Compound & Space group & Functional & Room-temperature resistivity [μΩ-cm] \\
\hline
Y5C & R-3m & ML-r2SCAN & 109 \\
La$_{12}$Hf$_2$Si$_3$N$_{17}$ & Imm2, #44 & ML-r2SCAN & 86 \\
YbAuMg intermetallic & P6$_3$mc, #186 & ML-r2SCAN & 17.5 \\
Mg$_{14}$In$_2$Sb$_{35}$O$_5$ & I4/mmm, #139 & ML-PBEsol & 71 \\
TiTaP$_2$ (titanium tantalum phosphide) & P4mm, #99 & ML-PBEsol & 18.1 \\
Ni2SrSi & P63/mmc & ML-r2SCAN & 11.0 \\
B2 Ir5 Sc2 Zn1 & P4/mbm, no. 127 & ML-r2SCAN & 31.0 \\
PrFeSi (praseodymium iron silicide) & P4/nmm, #129 & ML-r2SCAN & 80 \\
Pt2GaSb & Pmn21 & ML-r2SCAN & 20.9 \\
LaNiAs$_2$ (lanthanum nickel arsenide) & Pna2$_1$, #33 & ML-r2SCAN & 89 \\
LaNiSb2 & I4/mmm & ML-r2SCAN & 64 \\
Be$_2$GaCo$_3$Ni$_4$Sb$_2$ & P4/mmm, #123 & ML-r2SCAN & 15.7 \\